Rough figures, taken from calculations and perturbed at random

{"formula": "wurtzite BeO", "case": "F in place of one O atom next to a vacancy on the O site", "xc": "approximate HSE06", "remark": "F_O–v_O(-2) has rearranged away from the named sites", "reaction energy gain for F_O(-1) + v_O(-1) → F_O–v_O(-2) [eV]": 1.59}
{"formula": "m-HfO2", "case": "V_O-H_i pair", "xc": "approximate HSE06", "remark": "the atom fills the vacancy", "association energy for v_O(0) + H_i(+1) → v_O–H_i(+1) [eV]": 2.48}
{"formula": "rutile SnO2", "case": "complex of Ga at a Sn site and Zn on the Sn site", "xc": "approximate HSE06", "binding energy (positive if they attract) (Ga_Sn(-1) + Zn_Sn(-2) → Ga_Sn–Zn_Sn(-3)) [eV]": -0.61}
{"formula": "rutile TiO2", "case": "nearest-neighbor pair of fluorine on the oxygen site and a F_O substitution", "xc": "approximate HSE06", "remark": "sensitive to the host's soft mode", "binding energy (positive if they attract) (Fermi level at the host's own trapped hole's level) [eV]": 0.04}
{"formula": "HfZrO4", "sg": "Pc", "case": "C_O-Ta_Hf pair, an ordered alloy", "xc": "approximate HSE06", "remark": "some electrons of C_O–Ta_Hf(-5) may be the host's own; some electrons of Ta_Hf(-4) may be the host's own", "equilibrium binding energy at the conduction band's bottom [eV]": -0.53}
{"formula": "zinc-blende GaAs", "sg": "F-43m", "case": "one As atom in place of a host Ga atom and the S_As substitutional defect side by side", "xc": "approximate HSE06", "binding energy (positive if they attract) (As_Ga(0) + S_As(+1) → As_Ga–S_As(+1)) [eV]": 1.08}
{"formula": "litharge-type SnO", "case": "substitutional N on the O site with N at a site normally held by O as its nearest neighbour", "xc": "approximate HSE06", "binding energy (positive if they attract) (between neutral defects) [eV]": -0.23}
{"formula": "α-Al2O3", "sg": "R-3c", "case": "one Ga atom in place of a host Al atom directly beside Hf substituting for Al", "xc": "approximate HSE06", "complex binding energy for total charge -1 [eV]": 1.8}
{"formula": "β-Si3N4", "case": "C on Si's site next to a vacancy of Si", "xc": "approximate HSE06", "remark": "C_Si–v_Si(+1) can rearrange into a lower defect; the host may rearrange around C_Si–v_Si(+1); C_Si–v_Si can rearrange into a lower defect; v_Si can rearrange into a lower defect", "energy gain upon C_Si(+1) + v_Si(0) → C_Si–v_Si(+1) [eV]": 2.63}
{"formula": "α-quartz SiO2", "case": "C on the O site paired with a Hf_Si substitution", "xc": "approximate HSE06", "remark": "C_O–Hf_Si(+1) may not be converged; the host may rearrange around C_O–Hf_Si(+1)", "binding energy of the +1 complex [eV]": 0.69}
{"formula": "diamond cubic Si", "sg": "Fd-3m", "case": "Al on Si's site next to interstitial C", "xc": "approximate HSE06", "remark": "Al_Si–C_i can rearrange into a lower defect", "binding energy (attraction positive) for Al_Si(-1) + C_i(0) → Al_Si–C_i(-1) [eV]": 0.18}
{"formula": "β-Ga2O3", "sg": "C2/m", "case": "complex of a S atom occupying an O site and Zr substituting for Ga", "xc": "approximate HSE06", "pair binding energy (S_O(0) + Zr_Ga(+1) → S_O–Zr_Ga(+1)) [eV]": -0.4}
{"formula": "4H-SiC", "sg": "P63mc", "case": "nearest-neighbour pair of a single Ge atom replacing Si and the O interstitial", "xc": "approximate HSE06", "binding energy (positive if they attract) (Ge_Si(0) + O_i(+1) → Ge_Si–O_i(+1)) [eV]": -0.52}
{"formula": "cubic ZnTe", "case": "Cl_Te-P_Te pair", "xc": "approximate HSE06", "binding energy (positive if they attract) (Cl_Te(+1) + P_Te(-1) → Cl_Te–P_Te(0)) [eV]": 0.64}
{"formula": "ZrSiO4", "sg": "I41/amd", "case": "vacancy left by a missing O atom and substitutional Al on the Si site on neighbouring sites", "xc": "approximate HSE06", "binding energy for all-neutral constituents [eV]": 3.13}
{"formula": "wurtzite AlN", "sg": "P63mc", "case": "Y substituting for Al next to a V_N vacancy", "xc": "approximate HSE06", "binding energy (positive if they attract) (Y_Al(0) + v_N(0) → Y_Al–v_N(0)) [eV]": 1.1}